Surrogate-model predictions for real and hypothetical materials (not first-principles results)

With ML-DFT (r2SCAN), we obtain for Na16Ta2ON8 (R-3) a F$_{vib}$(200 K) of 34.8 meV atom⁻¹.
With ML-DFT (r2SCAN), we obtain for KGeAsS$_{4}$ (P2$_{1}$/c, no. 14) a F$_{vib}$(200 K) of 11.2 meV atom⁻¹.
With ML-r²SCAN+U, we obtain for diuranium oxide phosphate (U$_{2}$O(PO$_{4}$)$_{2}$) (Cmce, no. 64) a F$_{vib}$(200 K) of 68.0 meV atom⁻¹.
Calculations on FeSb$_{2}$S$_{4}$ (C2, no. 5) with ML-r²SCAN+rVV10 yield a F$_{vib}$(200 K) of 8.5 meV atom⁻¹.
Calculations on In$_{2}$AgPS$_{2}$ (I-4m2, no. 119) with ML-r²SCAN+rVV10 yield a F$_{vib}$(200 K) of 4.6 meV atom⁻¹.
Calculations on Ga$_{4}$ZnSb$_{4}$Se (R3m, no. 160) with ML-r²SCAN+rVV10 yield a F$_{vib}$(200 K) of -2.6 meV atom⁻¹.
With ML-DFT (r2SCAN), we obtain for Bi$_{2}$MgO$_{4}$ (Fd-3m, no. 227) a F$_{vib}$(200 K) of 32.2 meV atom⁻¹.
Calculations on LiKTe (P4/nmm, no. 129) with ML-r²SCAN+rVV10 yield a F$_{vib}$(200 K) of -0.2 meV atom⁻¹.
Calculations on ScAgSrTe$_{3}$ (P2$_{1}$/m, no. 11) with ML-r²SCAN+rVV10 yield a F$_{vib}$(200 K) of -16.5 meV atom⁻¹.
Calculations on potassium pentafluoroaluminate (K$_{2}$AlF$_{5}$) (Pnma, no. 62) with ML-DFT (r2SCAN) yield a F$_{vib}$(200 K) of 35.0 meV atom⁻¹.
With ML-r²SCAN+rVV10, we obtain for CuCsTe (Pmma, no. 51) a F$_{vib}$(200 K) of -33.7 meV atom⁻¹.
With ML-DFT (r2SCAN), we obtain for Ra2Li3NbC2N2 (P-1) a F$_{vib}$(200 K) of 44.6 meV atom⁻¹.